Learned estimates of DFT results for possibly hypothetical materials

ML-r²SCAN predicts that the Mo_S + S_Mo antisite pair in AsMoS (space group R32) (charge: 0) has a defect formation energy E$_{form}$ of a closely spaced antisite pair of 6.8 eV.
ML-r²SCAN predicts that Cu2CaInS4 (space group I-42m) (remark: without LO-TO splitting) has an ω$_{max}$(Γ) of 341 cm⁻¹.
ML-r2SCAN+U predicts that a (110)-oriented surface of GaO$_{16}$Ti$_{6}$V (space group Pm) has an IP of 7.6 eV.
ML-r2SCAN, from the Fermi surface gives Te$_{3}$Ti$_{2}$ (space group P2$_{1}$/m) a mean plasma energy ħω_p of 1.0 eV.
ML-r2SCAN+rVV10 predicts that amorphous Y47Pd39Zr14 oxynitride with 5% N (remark: a learned potential made the glass) has a formation energy of -2.8 eV/atom.
ML-r2SCAN+rVV10 with HSE06 band edges predicts that Pb (111) [Fm$\bar{3}$m] on TlSe (110) [I4/mcm] (remark: this method failed a lab check) has a Schottky barrier Φ$_{n}$ of 0.1 eV.
ML-r2SCAN+rVV10 gives Sr3InHgGeTe3 (space group P2) a shear modulus μ of 19 GPa.
ML-r2SCAN+rVV10 with HSE06 band edges gives NiAl(110) on ZnO(11−20) (wurtzite structure) a Schottky barrier Φ$_{n}$ of -0.1 eV.
ML-r2SCAN+rVV10 predicts that Al (111) bonded to Ta-terminated ε-Fe2N-structured Ta$_{2}$N (10$\bar{1}$1) (remark: this method failed a lab check) has a work of separation of 3.8 J/m2.
ML-r2SCAN+rVV10 predicts that InLiP$_{15}$S$_{8}$ThZr (space group P2$_{1}$) has a ΔH$_{f}$ of -0.6 eV/atom.
ML-r²SCAN gives Sn$_{5}$Zn$_{8}$ (space group R3m) an intrinsic resistivity at 300 K of 32 uOhm cm.
ML-r²SCAN gives amorphous S45Ta34Al21 oxynitride with 35% N (remark: a learned potential made the glass) an estimated energy gap including band tails of 2.4 eV.
ML-r²SCAN predicts that Ca$_{2}$Mg$_{9}$PtSi$_{2}$ (space group Fm$\bar{3}$m) has an incompressibility of 52 GPa.
ML-r2SCAN with HSE06 band edges predicts that N replacing S in O$_{5}$S$_{2}$Tb$_{2}$Ti$_{2}$ (space group I4/mmm) (in the growth environment that most promotes this defect) (remark: further charges may be stable) has a defect formation energy E^f for a mid-gap Fermi level of 2.7 eV.
ML-r2SCAN+rVV10 predicts that Au(111) on AlN(10−10) (wurtzite structure) (remark: this method failed a lab check) has a work of separation of 1.8 J/m2.
ML-r²SCAN gives As$_{6}$K$_{2}$Sr$_{2}$Zn$_{5}$ (space group P1) a shear modulus μ of 28 GPa.
ML-r2SCAN+rVV10 predicts that Ga4SSe3 (space group P63mc) (remark: without LO-TO splitting) has an ω$_{max}$(Γ) of 352 cm⁻¹.
ML-r²SCAN predicts that Nb3Mn5 (space group Cmmm) has an incompressibility of 104 GPa.
ML-HSE06 gives C replacing N in GaLa$_{2}$N$_{3}$ (space group Cc) (remark: further charges may be stable) an acceptor level (0/-1) above E$_{v}$ of 1.0 eV.
ML-r2SCAN+rVV10 predicts that 1L-HfSe$_{2}$/IrTe$_{2}$ has a work per unit area to rigidly separate the interface of 0.3 J/m2.
ML-r2SCAN+rVV10 predicts that 1L-MoSSe (Se side down)/graphite has a work per unit area to rigidly separate the interface of 0.3 J/m2.
ML-HSE06 predicts that a (110)-oriented surface of Fe$_{2}$O$_{7}$V$_{2}$ (space group C2/m) (from the bulk band edges) has an IP of 6.4 eV.
ML-r2SCAN+rVV10 with HSE06 band edges predicts that R-3 Pd20Te7(01-12) on I-42d CuAlS2(110) (remark: this method failed a lab check) has a Schottky barrier Φ$_{n}$ of 1.9 eV.
ML-RPBE predicts that the (110) surface of La3InO (space group P21/c) has an energy of nitrogen adsorption with the revised Perdew–Burke–Ernzerhof (RPBE) functional of -2.1 eV.